Values estimated by a neural network for possibly hypothetical materials.

Calculations on amorphous AlHfTiOx (Al:Hf:Ti = 59:22:19) with ML-DFT-r2SCAN (remark: a learned potential made the glass) yield a zero-frequency dielectric constant of 14.0. Calculations on amorphous zirconium lutetium oxide (Lu/(Zr+Lu) = 0.16) with ML-DFT-r2SCAN (remark: a learned potential made the glass) yield a zero-frequency dielectric constant of 22.5. With ML-DFT-r2SCAN, we obtain for amorphous titanium silicon germanium oxide (Ti0.85Si0.09Ge0.06O2) (remark: a learned potential made the glass) a zero-frequency dielectric constant of 24.1. With ML-DFT-r2SCAN, we obtain for amorphous La80Y20 oxide (remark: a learned potential made the glass) a zero-frequency dielectric constant of 24.8.